A fitted model's guesses for possibly hypothetical materials:

ML-r2SCAN+rVV10 with HSE06 band edges gives a film of BaAgSb(10-10) on InP(110) a VBO (BaAgSb relative to InP) of 1.41 eV.
ML-r2SCAN+rVV10 with HSE06 band edges gives F-43m InP(100) on P-3m1 Ge2As2Te5(0001) a VBO (InP relative to Ge2As2Te5) of 0.01 eV.
ML-r2SCAN+rVV10 with HSE06 band edges predicts that Cmc21 Rb2Se3(010) on F-43m ZnSe(110) has a VBO (Rb2Se3 relative to ZnSe) of 0.61 eV.
ML-r2SCAN+rVV10 with HSE06 band edges predicts that a film of ThO2(110) on PbSe(100), coincidence cell 2 has a VBO (ThO2 relative to PbSe) of -2.71 eV.
ML-r2SCAN+rVV10 with HSE06 band edges predicts that a film of CaGa2As2(11-20) on GaP(110) has a VBO (CaGa2As2 relative to GaP) of 1.49 eV.
ML-r2SCAN+rVV10 with HSE06 band edges gives R3m MoS2(0001) on I41/amd HfSiO4(110) a VBO (MoS2 relative to HfSiO4) of 3.91 eV.
ML-r2SCAN+rVV10 with HSE06 band edges gives a film of BeO(10-10) on ZrCoBi(100) a VBO (BeO relative to ZrCoBi) of -4.32 eV.
ML-r2SCAN+rVV10 with HSE06 band edges gives a film of AlInP2(100) [zincblende (110)] on cubic GaN(111)A a VBO (AlInP2 relative to GaN) of 1.19 eV.